Machine-learning estimates for possibly hypothetical materials (not first-principles results)

Calculations on Zr₂FeB₂ [C2/m] with ML-r2SCAN yield an elastic constant (C44) of 138.3 GPa.
With ML-r2SCAN, we obtain for V₄Ir₂N [Fd3̄m] an elastic constant (C44) of 137.6 GPa.
With ML-r²SCAN+U, we obtain for MgNiVO(PO₄)₂ [Pnma] an elastic constant (C44) of 65.4 GPa.
With ML-r2SCAN, we obtain for PrTi₂Ni₂₀ [Fd3̄m] an elastic constant (C44) of 93.9 GPa.
With ML-r2SCAN, we obtain for CaSrF₆ [Fm3̄m] an elastic constant (C44) of 0.8 GPa.
With ML-r²SCAN+rVV10, we obtain for Bi2Ge3S6 [C2/m] an elastic constant (C44) of 19.0 GPa.
Calculations on Fe₆RhIr₅ [Cmmm] with ML-r2SCAN yield an elastic constant (C44) of 150.1 GPa.
Calculations on PtSiS [R3m] with ML-r2SCAN yield an elastic constant (C44) of 45.9 GPa.
With ML-r2SCAN, we obtain for Cu₂Ni₅Te₈Ir₈Br₅ [Pmn2₁] an elastic constant (C44) of 19.4 GPa.
With ML-r²SCAN+rVV10, we obtain for Hg₂ZnTeSe₂ [I4mm] an elastic constant (C44) of 18.2 GPa.
Calculations on Ni₄ZnPd₅ [P4/mmm] with ML-r2SCAN yield an elastic constant (C44) of 97.2 GPa.
With ML-r²SCAN+rVV10, we obtain for AcTeSe3 [R-3] an elastic constant (C44) of 16.8 GPa.